Surrogate-model predictions

formula	space group	case	method	remark	result
CuAu-I ordered InGaAs2	-	tellurium incorporated on the arsenic sublattice complexed with carbon incorporated on the gallium sublattice (Te_As–C_Ga), ordered alloy phase	ML-predicted HSE06	-	binding energy (positive if they attract) (Fermi level at mid-gap) -0.28 eV
ZrO2 (zirconium dioxide)	P4_2/nmc	interstitial gold (Au_i) diffusion, tetragonal, triply positive	ML-estimated HSE06	-	migration barrier 2.07 eV
beta-Ga2O3	C2/m	Cu on Ga's site next to a vacancy of Ga	surrogate HSE06	-	binding energy (positive if they attract) (Cu_Ga(-1) + v_Ga(-1) → Cu_Ga–v_Ga(-2)) 0.31 eV
wurtzite zinc oxide	P6_3mc	silicon incorporated on the zinc sublattice complexed with carbon incorporated on the zinc sublattice (Si_Zn–C_Zn)	ML-HSE06	shallow levels aren't counted	transition level above valence band (+4/+2) 1.44 eV
Si2N2O (disilicon dinitride oxide)	Cmc2_1	interstitial niobium (Nb_i) diffusion, orthorhombic, doubly positive	ML-HSE06	-	migration barrier 0.9 eV
zinc-blende boron nitride	-	interstitial beryllium complexed with tantalum incorporated on the boron sublattice (Be_i–Ta_B)	surrogate HSE06	shallow levels aren't counted	transition level above valence band (+1/0) 4.42 eV
4H-silicon carbide	P6_3mc	yttrium incorporated on the carbon sublattice complexed with fluorine incorporated on the carbon sublattice (Y_C–F_C)	ML-predicted HSE06	-	binding energy (positive if they attract) (Fermi level at the valence band's top) -0.45 eV
zinc-blende gallium arsenide	-	phosphorus incorporated on the gallium sublattice complexed with hafnium incorporated on the gallium sublattice (P_Ga–Hf_Ga)	ML-estimated HSE06	-	binding energy (positive if they attract) (Hf_Ga(+1) + P_Ga(+2) → Hf_Ga–P_Ga(+3)) -0.51 eV